Re4Ti2O11 (space group C2/c) by ML-r²SCAN → r2SCAN-calculated ε_inf 12
Fe5V3B2 (space group P4/mbm) by ML-r²SCAN → plasma frequency ωp 2.4 eV
Hf2PtO6 (space group C2/m) by ML-r²SCAN → r2SCAN-calculated ε_inf 5.6
indium (space group I4/mmm), dilute As impurity by ML-r²SCAN → solution energy E_sol (elemental solute reference) 0.4 eV
amorphous Hf0.85Zr0.09La0.06O1.97 by ML-r²SCAN+rVV10 (remark: a learned potential made the glass) → Young's modulus E 144 GPa
CdSe0.625Te0.375/In0.6875Al0.3125Sb on GaSb(110) by ML-HSE06 with spin–orbit coupling (remark: this method failed a lab check) → conduction-band offset (In0.6875Al0.3125Sb minus CdSe0.625Te0.375) 0.6 eV
GeSeS (space group Pc) by ML-r²SCAN → r2SCAN-calculated ε_inf 5.6
Ta0.7Sm0.3O2.2/ML WSe2 by ML-r²SCAN with hybrid band edges (remark: a learned potential made the glass; this method failed a lab check; 4f levels left out) → conduction-band offset (Ta0.7Sm0.3O2.2 minus WSe2) 0.9 eV
crystalline SbN/HfO2, interfacial oxygen 7 nm⁻² by ML-r²SCAN (remark: a learned potential made the glass) → work of separation with slabs frozen at the interface geometry 2.8 J/m2
Ti5Si4(101) on top of CuCl(110) by ML-r²SCAN+rVV10 with HSE06 band edges (remark: this method failed a lab check) → n-SBH 1.0 eV
β-Ga1.5Al0.5O3/β-Al1.25In0.5Ga0.25O3 heterostructure on β-Ga2O3(−201) by an ML model of a dielectric-dependent hybrid with spin–orbit coupling (remark: this method failed a lab check) → valence-band offset (β-Al0.5Ga1.5O3 minus β-Al1.25In0.5Ga0.25O3) -0.1 eV
BPS4 (space group I222), Sn on S's site by ML-DD-RSH-CAM (remark: further charges may be stable) → (0/−1) level relative to the valence band maximum 2.9 eV